Estimates, from a fitted model

# ML-estimated bulk modulus [GPa]; ML-estimated Debye temperature [kelvins]
Sc0.06Tm0.94 [P6_3/mmc, No. 194] = 46.3, 195
BiMgO2I = 44.7, 217
CaCuSiAg2O5 = 94, 321
Mg(AsO3)2 [P-31m] = 145, 621
Cr4H8N2O13 = 49.6, 470
NaGe2AlO6 [C2/c, No. 15] = 117, 578
Sb0.75Cr0.46Te2 = 32.8, 159
AgP3H2O9 = 32.7, 320
ZnSr2 = 19.1, 177
Ir0.55V0.45 = 276, 381
CuNb4O11 = 192, 540
BaCr2Al9 = 76, 439
Mn1.92Fe0.08O7 = 17.2, 254
Eu4SCl6 = 40.7, 219
SrO3 = 70, 368
PrKO5 = 42.7, 292